# Surrogate-model predictions for possibly hypothetical materials

According to ML-DFT (r2SCAN), Ba2La3Fe2Nb2P2N7 (space group I4/mmm) has a bulk elastic modulus of 105 GPa. At the ML-hybrid DFT (HSE06) level, Be2Ag4Ge2Se9S7 (space group Cc) shows an estimated electronic band gap of 1.85 eV. According to ML-DFT (r2SCAN), technetium platinum zinc antimonide (Tc2Pt4Zn3Sb) (space group P-4m2) has an estimated electronic band gap of 0.00 eV. According to ML-DFT (r2SCAN), the SiMnIn(10-11) surface (space group P-62m) has a γ_surf of 0.81 J/m2. According to ML-r2SCAN+rVV10, Ta2SiO7 (space group Cmmm) has a formation energy per atom of -3.01 eV atom⁻¹. At the ML-r2SCAN, averaged at 300 K, over all directions level, praseodymium bismuth oxide (PrBi15O24) (space group Pm) shows a direction-averaged hole mass of 4.0 m_0. At the ML-r2SCAN and HSE06 level, gold indium niobium fluoride (AuIn7Nb8F48) (space group R-3) shows an optical permittivity ε_opt of 2.51. According to ML-r2SCAN+rVV10, barium cerium beryllium phosphide (Ba2CeBe2P4) (space group P-1) has an average electron effective mass of 10.6 m_0. According to ML-DFT (r2SCAN), the (0 0 1) face of TaGa2 intermetallic (space group I4/mmm) has an electron work function of 4.04 eV. According to ML-DFT (r2SCAN), Ag2AlGaS4 (space group I-4) has a r2SCAN-BTE orientationally averaged lattice thermal conductivity at 300 K in the isotopically pure limit of 0.95 W/mK. According to ML-hybrid DFT (HSE06), NaLiH6Se2O6 (space group Pm) has an optical permittivity ε_opt of 2.57. At the ML-r2SCAN with HSE06's shift level, amorphous Al56Hf36Ti8 oxide (remark: a learned potential made the glass; this method failed a lab check) shows an estimated Tauc optical gap of 4.35 eV.